* crystalline Ta3Lu on amorphous ZrO2 with 2 O/nm² between them: ML-r2SCAN (remark: a learned potential made the glass) unrelaxed work of separation 4.16 J/m²
* a-Al₂O₃/crystalline TiZrN₂ interface: ML-r2SCAN (remark: a learned potential made the glass) unrelaxed work of separation 1.57 J/m²
* Cu3Al on amorphous ZrO2: ML-r2SCAN (remark: a learned potential made the glass) unrelaxed work of separation 1.54 J/m²
* crystalline W3AlC4 on amorphous Al2O3: ML-r2SCAN (remark: a learned potential made the glass) unrelaxed work of separation 1.39 J/m²
* a-ZrO₂/Y₃Zr interface: ML-r2SCAN (remark: a learned potential made the glass) unrelaxed work of separation 4.60 J/m²
* a-ZrO₂/Ni₃Zr interface, with 4.5 O/nm² at the interface: ML-r2SCAN (remark: a learned potential made the glass) unrelaxed work of separation 3.76 J/m²
* a-Al₂O₃/Hf₃Sb interface: ML-r2SCAN (remark: a learned potential made the glass) unrelaxed work of separation 1.72 J/m²
* a-Al₂O₃/largely disordered Be₃Ni interface: ML-r2SCAN (remark: a learned potential made the glass) unrelaxed work of separation 2.95 J/m²
* crystalline Ru3V on amorphous HfO2 with 2 O/nm² between them: ML-r2SCAN (remark: a learned potential made the glass) unrelaxed work of separation 2.42 J/m²
* a-HfO₂/crystalline HfMoC₂ interface: ML-r2SCAN (remark: a learned potential made the glass) unrelaxed work of separation 1.99 J/m²
* a-ZrO₂/Lu₃Pt interface, with 7 O/nm² at the interface: ML-r2SCAN (remark: a learned potential made the glass) unrelaxed work of separation 4.42 J/m²
* Cd3Pd on amorphous HfO2: ML-r2SCAN (remark: a learned potential made the glass) unrelaxed work of separation 0.66 J/m²